Machine-learning estimates, not calculations

Task: estimate the ML-predicted r2SCAN+rVV10 result for P6_3/mmc Ti2AlN(0001) deposited on Pm-3m Ti3AlN(110).
Answer: ideal work of separation 4.04 J m⁻²

Q: What does ML-predicted r2SCAN+rVV10 give for Pm-3m LaPd3(111) deposited on R-3m Pt3Te4(0001)?
A: The ideal work of separation is 1.55 J m⁻².

Task: estimate the ML-predicted r2SCAN+rVV10 result for P213 OsSi(110) on Pna21 MgSiN2(100).
Answer: ideal work of separation 2.94 J m⁻²

Task: estimate the ML-predicted r2SCAN+rVV10 result for P6_3/mmc Nb2GaC(10-10) deposited on Cmcm BaZnOS(110) (remark: this method failed a lab check: work of separation).
Answer: ideal work of separation 1.87 J m⁻²

Task: estimate the ML-predicted r2SCAN+rVV10 result for Fm-3m Cu(110) deposited on Fm-3m Au(100).
Answer: ideal work of separation 2.89 J m⁻²

Q: What does ML-predicted r2SCAN+rVV10 give for P6/mmm SrPd5(11-21) deposited on Im-3m Ta(111)?
A: The ideal work of separation is 4.27 J m⁻².

Task: estimate the ML-predicted r2SCAN+rVV10 result for Li(110) bonded to Ni2B(112) (CuAl2 type) (remark: this method has passed no lab check, and failed one on pairs that react).
Answer: ideal work of separation 2.78 J m⁻²

Task: estimate the ML-predicted r2SCAN+rVV10 result for I4/mmm MoSi2(001) deposited on Fm-3m TaC(100).
Answer: ideal work of separation 3.52 J m⁻²

Q: What does ML-predicted r2SCAN+rVV10 give for Pm-3m TiIr3(100) deposited on R-3m NaErS2(10-14) (remark: this method failed a lab check: work of separation)?
A: The ideal work of separation is 2.04 J m⁻².

Q: What does ML-predicted r2SCAN+rVV10 give for I-4 Zr3Te(100) deposited on Fm-3m YP(100)?
A: The ideal work of separation is 1.71 J m⁻².

Task: estimate the ML-predicted r2SCAN+rVV10 result for R-3c Ti2O3(11-20) on I4/mmm In(001).
Answer: ideal work of separation 0.89 J m⁻²

Task: estimate the ML-predicted r2SCAN+rVV10 result for Pm-3m Ca3BiN(110) deposited on R-3m NaTlO2(10-14).
Answer: ideal work of separation 1.08 J m⁻²

Q: What does ML-predicted r2SCAN+rVV10 give for I-42d CuInS2(101) deposited on Pnma SrGd2O4(001)?
A: The ideal work of separation is 0.76 J m⁻².

Q: What does ML-predicted r2SCAN+rVV10 give for P4/nmm TaMoN(001) deposited on P6_3/mmc Er(10-11)?
A: The ideal work of separation is 2.74 J m⁻².

Q: What does ML-predicted r2SCAN+rVV10 give for P6/mmm SrPd5(10-10) on Pnma IrGe(101)?
A: The ideal work of separation is 3.12 J m⁻².

Q: What does ML-predicted r2SCAN+rVV10 give for F-43m SiC(110) on P4/mbm RbAlF4(001)?
A: The ideal work of separation is 0.2 J m⁻².

Task: estimate the ML-predicted r2SCAN+rVV10 result for P21/m Ir4Si5(001) on Cmcm CrB(010).
Answer: ideal work of separation 4.64 J m⁻²

Q: What does ML-predicted r2SCAN+rVV10 give for Fm-3m Cs2PbCl6(110) deposited on F-43m ZrCoBi(110)?
A: The ideal work of separation is 1.86 J m⁻².

Q: What does ML-predicted r2SCAN+rVV10 give for Co(0001) bonded to Li3PO4(010) (lithiophosphate type) (remark: this method failed a lab check: a work of adhesion's change between two substrates)?
A: The ideal work of separation is 0.69 J m⁻².

Task: estimate the ML-predicted r2SCAN+rVV10 result for Pnnm CuSe2(010) deposited on Cmcm Ta3N5(001) (remark: this method failed a lab check: work of separation).
Answer: ideal work of separation 0.92 J m⁻²

Q: What does ML-predicted r2SCAN+rVV10 give for Pmn2_1 TaIrTe4(001) deposited on Fm-3m Pd(111)?
A: The ideal work of separation is 1.75 J m⁻².

Q: What does ML-predicted r2SCAN+rVV10 give for I4/mmm Pt2Si(100) on P63/mmc Co(10-11)?
A: The ideal work of separation is 4.01 J m⁻².

Task: estimate the ML-predicted r2SCAN+rVV10 result for Fm-3m NdSe(100) deposited on P4/mmm BaNb4O6(100).
Answer: ideal work of separation 2.26 J m⁻²

Task: estimate the ML-predicted r2SCAN+rVV10 result for Fd-3m PrPt2(110) deposited on Pm-3m RbAu(110) (remark: this method failed a lab check: work of separation).
Answer: ideal work of separation 1.43 J m⁻²